Machine-learning estimates, not calculations

Calculations on C2/c LaNbO4(010) on P63/mmc MoSe2(0001) with ML-predicted r²SCAN+rVV10 yield an interface separation energy of 0.33 J m⁻².
With ML-predicted r²SCAN+rVV10, we obtain for an actinium dihydride (111) (Fm-3m)/palladium ditelluride (0001) (P-3m1) junction an interface separation energy of 1.97 J m⁻².
With ML-predicted r²SCAN+rVV10, we obtain for Cmcm Sr3Sn2O7(100) on Fddd RuAl2(001) an interface separation energy of 0.9 J m⁻².
Calculations on RuAl(110) on Nb2O5(100) (B-type pentoxide structure) with ML-predicted r²SCAN+rVV10 (remark: this method failed a lab check: a work of adhesion's change between two substrates) yield a work of interfacial separation per unit area of 1.49 J m⁻².